Estimates, from a fitted model

For each compound: ML-estimated ΔH_f [eV/atom]; ML-estimated atomic volume [Å³]; ML-estimated shear modulus [GPa]; ML-estimated Debye temperature [kelvin]
CsCeF4 is -3.94 19.04 20 250
Cs3ZrCl7 is -2.30 33.6 7.0 150
Gd15LuGa11Ni is -0.62 24.7 33 230
MoAl4 is -0.26 15.64 90 530
La3AsBr3 is -1.94 31.8 19 190
Ba3O4 is -2.59 19.54 27 260
SbSe is -0.23 27.4 18 190
BaBi2 is -0.76 36.5 17 140
Eu2Te3 is -1.57 32.5 19 170
NdIO is -2.98 25.3 23 200
F22Ga3HoK10 is -3.23 16.58 17 310
MgH8Br2O4 is -1.25 11.96 12 300
Yb2Pb2O7 (space group No. 227) is -2.29 13.36 71 360
TiIr2Ge is -0.68 14.45 77 260
HfIn3AsSe5 is -0.81 26.6 19 190
ytterbium disilicide (YbSi2) is -0.55 18.34 50 360